Wherever a method is named below, the value is a machine-learned estimate of what it would give, not a calculation or measurement. Some random noise has been added.

Entry for a complex of one Ta atom in an interstitial position and a single Ag interstitial at nearest-neighbour separation in SiGe, ordered as zinc blende (the real alloy is random): estimated HSE06 neutral-pair binding energy = about 0.6 eV.
For reference, the estimated HSE06 pairing energy (isolated neutral defects minus neutral pair, positive if bound) for Ag at an interstitial site paired with the Co-on-Ge substitution at nearest-neighbour distance in SiGe, ordered as zinc blende (the real alloy is random) is 1.7 eV.
For reference, the estimated HSE06 neutral-state binding energy for interstitial Hf and one H atom in an interstitial position in adjacent positions in the SiGe, ordered as zinc blende (the real alloy is random) lattice is 1.9 eV.
Property: pair stabilization energy (energy saved by combining two neutral defects into a neutral complex); system: germanium with an interstitial F atom sitting right next to a single Ni interstitial; estimated HSE06 value: about 0.58 eV.
We consider substitutional La and an extra Ni atom between lattice sites on neighbouring sites in silicon, for which the estimated HSE06 neutral binding energy (referenced to the two isolated neutral defects, positive if pairing is favoured) is about 2.2 eV.
Result for the 1NN complex of Hf at an interstitial site with Ca substituting for Ge in Ge, estimated HSE06 level, association energy (energy released on pairing, with all species neutral): about 2.5 eV.
With the estimated HSE06 functional, the neutral-pair binding energy for germanium with the Mg-on-Ge substitution sitting right next to a vacancy works out to about 2.16 eV.
The estimated HSE06 data give the interstitial binding energy (relative to the existing neutral cluster and a distant neutral interstitial, positive if bound) for Si containing the Pt interstitial attached to the dopant-decorated vacancy C3V as 3.34 eV.
Estimated HSE06 predicts the neutral-pair binding energy (positive when the pair is more stable than its separate neutral parts) for Si (Fd-3m) containing P on a host lattice site and Ti occupying one Si site as nearest neighbours to be 1.3 eV.
Our estimated HSE06 estimate of the neutral-pair binding energy (positive when the pair is more stable than its separate neutral parts) for the nearest-neighbour configuration of an interstitial C atom and the N interstitial in SiGe, ordered as zinc blende (the real alloy is random) is about 2.1 eV.
Applied to a vacancy with one B and one As on neighbouring lattice sites in germanium (remark: all defects neutral), estimated HSE06 gives the cumulative binding energy as 1.6 eV.
Going by estimated HSE06, the trap binding energy (last interstitial only, all species neutral, positive if trapped) for the complex formed when one Pt atom in an interstitial position joins a single P2V defect in Ge (Fd-3m) should be about 3.7 eV.
Going by estimated HSE06, the pair binding strength (energy by which the neutral pair lies below its separate neutral constituents) for Ti on the Ge sublattice paired with a single Hf atom replacing Ge at nearest-neighbour distance in Ge (Fd-3m) should be about 1.61 eV.
For the neutral complex binding energy of Se substituting for Si and Cu at an interstitial site side by side in Si (Fd-3m), estimated HSE06 yields 0.3 eV.
Estimated HSE06 predicts the pair binding strength (energy by which the neutral pair lies below its separate neutral constituents) for a complex of Ag on a host lattice site and Ga substituting for Si at nearest-neighbour separation in silicon to be about 0.51 eV.
With the estimated HSE06 functional, the interstitial trapping energy (energy before capture minus energy after, neutral charge states throughout) for one Cl atom in an interstitial position bound to the vacancy-dopant cluster AsV in silicon works out to 3.76 eV.
Based on estimated HSE06, the binding energy (separated minus paired, all defects neutral) for a complex of substitutional Ag on the Si site and Na on a host lattice site at nearest-neighbour separation in silicon is estimated at 1.60 eV.
